ML estimates for known or invented materials (not simulated directly):

With ML-DFT (r2SCAN), we obtain for Ta2O5 (tantalum oxide) in Cm, #8 a mean lattice thermal conductivity with one isotope of each element at 300 K by the Boltzmann equation in r2SCAN of 4.1 W/(m K).
With ML-r2SCAN+rVV10, we obtain for As8Te9 in R-3m a shear modulus of 24.9 GPa.
Calculations on Sn4ThCs2Ge6O23 in Ama2, #40 with ML-r2SCANh yield an electronic permittivity of 3.05.
With ML-hybrid DFT (HSE06), we obtain for CdMnGa4Se8 (cadmium manganese gallium selenide) in P-4, #81 a predicted band gap of 2.57 eV.
With ML-r2SCAN+rVV10, we obtain for monolayer arsenene in contact with Ni(100) a unrelaxed work of separation of 2.05 J/m².
Calculations on the (110) face of KBaRhH6 (potassium barium rhodium hydride) in F-43m, #216 with ML-BEEF-vdW, on RPBE's structures yield an adsorption energy of CO by BEEF-vdW of -0.64 eV.
With ML-DFT (r2SCAN), we obtain for NaLi6BiO6 in R-3m a hole mass of 2.51 m_e.
Calculations on Im-3m Nb(111) on R-3m Bi2Se3(0001) with ML-r2SCAN+rVV10 (remark: this method failed a lab check) yield a work of separation of 2.77 J/m².
With ML-DFT (r2SCAN), we obtain for Cu2Be5Mg3Ca3P8 in I4/m, #87 an energy of formation of -0.76 eV per atom.
With ML-r2SCAN+rVV10, we obtain for cubic TaN(100) covered by Nb4O5(101) (remark: this method failed a lab check) a work of separation of 2.77 J/m².
With ML-r2SCAN+rVV10, we obtain for bilayer AlGeTe (remark: this method failed a lab check) a work of separation of 0.241 J/m².
With an ML model of the study of adsorption in HSE06 (starting from r2SCAN's structures), we obtain for the (100) surface of GaV3O9 in C2/c an adsorption energy of OH by HSE06 of 1.75 eV.
With ML-DFT (r2SCAN), we obtain for MgCd2ZnSe4 in I-4 (at 300 K) an isotopically pure lattice thermal conductivity of 5.6 W/(m K).
Calculations on Mn diffusion via vacancies in V2MnC (vanadium manganese carbide) in P6_3/mmc, #194 (path: the easiest) with ML-r2SCAN on a learned potential's paths yield a migration barrier of 1.35 eV.
Calculations on monolayer PdSe2 in contact with TaN(100) with ML-r2SCAN+rVV10 yield a unrelaxed work of separation of 3.73 J/m².
Calculations on an AgTaO3/Pb0.5Sr0.5HfO3 heterostructure, strained to NaNbO3 (001) with an ML model of a dielectric-dependent hybrid + spin-orbit coupling (remark: this method failed a lab check) yield an electron barrier from the first layer into the second of 0.89 eV.
Calculations on Zn3Cr4InCo4O16 in Pmn21 with ML-r2SCAN+U yield a hole mass of 8.3 m_e.
Calculations on MnPS3(001) with an YOF(0001) overlayer with ML-r2SCAN+rVV10 with HSE06 band edges yield a valence offset (film less substrate) of -0.58 eV.
With ML-r2SCAN+rVV10, we obtain for C6H4CdN4Te2 in I-4, #82 (remark: without LO-TO splitting) a top optical phonon of 3323 cm⁻¹.
With ML-r2SCAN+D4, we obtain for LiZr2N3 (lithium zirconium nitride) in C2/m, #12 a bulk modulus of 172 GPa.
Calculations on a dilute Rh solute in Ru in P63/mmc with ML-DFT (r2SCAN) yield a heat of solution from its element of 0.04 eV.
Calculations on CsAs3H8 in P2_1/m, #11 with ML-DFT (r2SCAN) yield a static permittivity of 6.05.
Calculations on melt-quenched amorphous Ge0.65Ta0.35O1.582N0.395 with ML-r2SCAN+rVV10 (remark: a learned potential made the glass) yield a Young's modulus of 80 GPa.
Calculations on K2S2O3 in Pmmn, #59 with ML-r2SCAN+rVV10 yield a bulk modulus of 25.8 GPa.